Predictions of a model fitted to DFT for real and hypothetical materials (not calculations)

[ML-r2SCAN] BaZn8Ag3Pd in I422, no. 97: estimated electronic band gap = 0.00 eV
[ML-r2SCAN] Tm4Ni2InGe4 in C2/m, no. 12, (201) surface: WF = 3.62 eV
[ML-r2SCAN+rVV10 with HSE06 band edges] monolayer α-In2Se3 (tetrahedral In down) on CoSi2(111) (remark: this method failed a lab check): electron barrier height = 0.77 eV
[ML-r2SCAN+rVV10] Y4P3 in I-43d, neutral Y vacancy, Y-rich: ΔEf = 1.63 eV